# Approximate values from a learned model for possibly hypothetical materials

We ran ML-r²SCANh on C6H4IN3 [P21/c] and found that its formation energy is 0.14 eV per atom.

When Si2Ni5Pt2 [#2] is calculated with ML-DFT (r2SCAN), the bare plasma frequency ωpl is 3.61 eV.

When Mo4Bi2RbNa3Se8 [#4] is calculated with ML-hybrid DFT (HSE06), the estimated VBM–CBM gap is 1.44 eV.

We ran ML-r²SCAN+rVV10 on SnAuLaTe3 [#11] and found that its bulk elastic modulus is 39.8 GPa.